Crystal & Space group & Case & Functional & Remark & Result \\
\hline
Ta8TlCoS8 & Cm & - & ML-HSE06 & - & estimated band gap 0.0 eV \\
rhombohedral HgIn(11-20) on cubic SrZrO3(100) & - & - & ML-r²SCAN+rVV10 with HSE06 band edges & this method failed a lab check & electron barrier 1.6 eV \\
Y2N & R-3m & Y vacancy hopping, path: the easiest & ML-r²SCAN+rVV10 on a learned potential's paths & - & migration barrier 1.4 eV \\
interface of LaSc0.5Lu0.5O3 with K0.5Na0.5SbO3, strained to KTaO3 (001) & - & - & an ML model of a dielectric-dependent hybrid + spin-orbit coupling & this method failed a lab check & hole barrier from the first layer into the second 0.8 eV \\
NiBi2/SiGe(100) stack & - & - & ML-r²SCAN & - & interface energy 0.4 J/m² \\
a-Si89O11 (ρ = 2.122 g/cm³) & - & - & ML-r²SCAN+rVV10 & a learned potential made the glass & formation energy -0.2 eV/atom \\
NiSi/InP(100) stack & - & - & ML-r²SCAN & - & interface energy 1.2 J/m² \\
CsOsF6 & R-3m & - & ML-r²SCAN & - & electron effective mass 29 m_e \\
InGa4O7 & Pmn21 & - & ML-r²SCAN+rVV10 & - & electron effective mass 3 m_e \\
Ca2Sn3Se8 & R-3m & - & ML-r²SCAN & - & mean lattice thermal conductivity with one isotope of each element at 300 K by the Boltzmann equation in r2SCAN 3.1 W/(m K) \\
cubic antiperovskite K3OI & - & - & ML-r²SCAN and r²SCAN+rVV10 & - & electronic permittivity 3.0 \\
Y2MgSnO6 (2-1-13) surface & R3 & - & ML-r²SCAN & - & surface energy 1.4 J/m2 \\